Machine-learning estimates, not calculations

crystal & system & functional & remark & (0/−1) charge transition level above the VBM [eV] \\
\hline
monoclinic hafnium oxide & (Ni$_{\mathrm{Hf}}$–Ta$_{\mathrm{Hf}}$) defect complex & ML-HSE06 & shallow levels aren't counted & 1.47 \\